Surrogate-model predictions

* Ag3Sn(021)/TiRe(100) junction: surrogate r2SCAN+rVV10 work of separation (WoS) 3.46 J/m²
* WTe2(001)/Ni2B(110) junction: surrogate r2SCAN+rVV10 work of separation (WoS) 1.63 J/m²
* interface between TiAl(101) and litharge-structured SnO(001): surrogate r2SCAN+rVV10 (remark: this method failed a lab check: a work of adhesion's change between two substrates) interfacial cleavage energy 1.04 J/m²
* SrTl(100)/CoGe2(111) junction: surrogate r2SCAN+rVV10 work of separation (WoS) 1.84 J/m²
* F-43m SiC(110) on Fm-3m NaBr(110): surrogate r2SCAN+rVV10 work of separation (WoS) 0.85 J/m²
* BiOI(001)/KGa3(112) junction: surrogate r2SCAN+rVV10 work of separation (WoS) 0.42 J/m²
* Pnma TiB(101) on Imma SiB3(110): surrogate r2SCAN+rVV10 (remark: this method failed a lab check: work of separation) work of separation (WoS) 4.62 J/m²
* MoGe2(100)/Nb21S8(100) junction: surrogate r2SCAN+rVV10 work of separation (WoS) 3.12 J/m²
* YPo(100)/Nb3Au(110) junction: surrogate r2SCAN+rVV10 work of separation (WoS) 1.99 J/m²
* β-Co(100)/ThN(111) junction: surrogate r2SCAN+rVV10 work of separation (WoS) 4.16 J/m²
* tetragonal YSi2(001)/Zr3Te(100) junction: surrogate r2SCAN+rVV10 work of separation (WoS) 2.71 J/m²
* InF3(10-14)/Ba2OTe(001) junction: surrogate r2SCAN+rVV10 work of separation (WoS) 1.13 J/m²
* TiO(20-1)/LaBi(100) junction: surrogate r2SCAN+rVV10 work of separation (WoS) 1.09 J/m²
* Mo2N(001)/K2SnCl6(100) junction: surrogate r2SCAN+rVV10 (remark: this method failed a lab check: work of separation) work of separation (WoS) 0.57 J/m²
* interface between Au(001) and rock salt-structured TiN(110): surrogate r2SCAN+rVV10 (remark: this method has passed no lab check, and failed one on pairs that react) interfacial cleavage energy 2.32 J/m²
* Cu3Sn(001)/ThN(111) junction: surrogate r2SCAN+rVV10 work of separation (WoS) 2.64 J/m²
* Cr(110) on MoB(112) (α-MoB structure): surrogate r2SCAN+rVV10 (remark: this method has passed no lab check, and failed one on pairs that react) interfacial cleavage energy 4.36 J/m²
* ZrMo2O8(001)/Se(10-10) junction: surrogate r2SCAN+rVV10 work of separation (WoS) 0.24 J/m²
* Ni3Sn4(100)/CaMg2Sb2(0001) junction: surrogate r2SCAN+rVV10 (remark: this method failed a lab check: work of separation) work of separation (WoS) 1.65 J/m²
* Zr2InN(0001)/Pd2Ge(10-10) junction: surrogate r2SCAN+rVV10 work of separation (WoS) 4.22 J/m²
* Ta2C(01-11)/ZnGa2Se4(100) junction: surrogate r2SCAN+rVV10 (remark: this method failed a lab check: work of separation) work of separation (WoS) 1.42 J/m²
* Ti(0001)/Ag2BaS2(10-11) junction: surrogate r2SCAN+rVV10 (remark: this method failed a lab check: work of separation) work of separation (WoS) 2.15 J/m²
* Be(0001)/MgS(100) junction: surrogate r2SCAN+rVV10 (remark: this method failed a lab check: work of separation) work of separation (WoS) 0.41 J/m²
* F-43m LiAlGe(110) on Pnma AlO2H(100): surrogate r2SCAN+rVV10 work of separation (WoS) 0.82 J/m²